README: all listed values are machine-learned estimates of what the stated method would give and should not be cited as calculations or measurements. Some random noise has been added.

The estimated r2SCAN value of the interface segregation energy for Au at an interstitial site at the Si(110) face beneath a layer of Y (remark: an idealized interface) is -4.0 eV.
Using estimated r2SCAN, we find that the segregation energy (energy change on moving the dopant from inside the semiconductor to its most stable interface site) for one C atom in an interstitial position at the interface between Cr3Si (A15) and SiGe(001) (remark: an idealized interface) is -2.45 eV.
The estimated HSE06 number for the defect-pair binding energy of substitutional Cr on the Si site in the first coordination shell of the Na_i defect in Si (remark: all defects neutral) is 1.8 eV.
Question: For substitutional O on the Si site and Co at a site normally held by Ge in adjacent positions in the SiGe, ordered as zinc blende (the real alloy is random) lattice, what is the pair binding strength (energy by which the neutral pair lies below its separate neutral constituents) in estimated HSE06? Answer: 1.85 eV.
The estimated HSE06 prediction for the interstitial trapping energy (energy before capture minus energy after, neutral charge states throughout) of Nb at an interstitial site attached to the SeV complex in germanium is about 2.7 eV.
